Estimated by a model fitted to DFT

| compound | theory | remark | result |
|---|---|---|---|
| hexagonal WS₂(0001)/cubic InP(110) interface | surrogate r2SCAN+rVV10 | - | work of separation (WoS) 0.3 J m⁻² |
| B2 TiTc(100)/bcc Cs(110) interface | surrogate r2SCAN+rVV10 | - | work of separation (WoS) 0.9 J m⁻² |
| tetragonal Hf₃Ge(100)/kesterite Cu₂ZnSnS₄(001) interface | surrogate r2SCAN+rVV10 | this method failed a lab check: work of separation | work of separation (WoS) 3.6 J m⁻² |
| Ti(0001) coating on RuO₂(101) | surrogate r2SCAN+rVV10 | this method has passed no lab check, and failed one on pairs that react | interfacial cleavage energy 7.1 J m⁻² |
| Pm-3m LaMg(110) on I-42d CuGaSe2(110) | surrogate r2SCAN+rVV10 | this method failed a lab check: work of separation | work of separation (WoS) 2 J m⁻² |
| antiperovskite Ti₃AlN(100)/TaN(112̄0) [P6̄2m] interface | surrogate r2SCAN+rVV10 | - | work of separation (WoS) 4.2 J m⁻² |
| R-3m CuAlO2(01-12) on Fm-3m NaI(100) | surrogate r2SCAN+rVV10 | - | work of separation (WoS) 0.4 J m⁻² |
| β-Mo₂N(001)/cubic CdSe(100) interface | surrogate r2SCAN+rVV10 | this method failed a lab check: work of separation | work of separation (WoS) 1.9 J m⁻² |
| I4/mmm ZrH2(112) on Fm-3m Ir2P(111) | surrogate r2SCAN+rVV10 | - | work of separation (WoS) 3.4 J m⁻² |
| β′-NbRu(110)/orthorhombic Cu₂GeTe₃(121) interface | surrogate r2SCAN+rVV10 | - | work of separation (WoS) 2.7 J m⁻² |
| tetragonal BiOCl(001)/cubic MgAl₂O₄(100) interface | surrogate r2SCAN+rVV10 | - | work of separation (WoS) 1.1 J m⁻² |
| cubic V₃Sn(111)/cubic BAs(111)A interface | surrogate r2SCAN+rVV10 | this method failed a lab check: work of separation | work of separation (WoS) 3.7 J m⁻² |
| fcc Au(111)/hexagonal LaBr₃(101̄0) interface | surrogate r2SCAN+rVV10 | this method failed a lab check: work of separation | work of separation (WoS) 0.4 J m⁻² |
| Nb(110) coating on Sc₂Si₂O₇(110) | surrogate r2SCAN+rVV10 | this method failed a lab check: a work of adhesion's change between two substrates | interfacial cleavage energy 1.5 J m⁻² |
| cubic Ta₃Al₂C(100)/tetragonal VNi₃(001) interface | surrogate r2SCAN+rVV10 | - | work of separation (WoS) 4.9 J m⁻² |
| I4/mmm TiH2(112) on R-3m CsICl2(10-11) | surrogate r2SCAN+rVV10 | this method failed a lab check: work of separation | work of separation (WoS) 1.9 J m⁻² |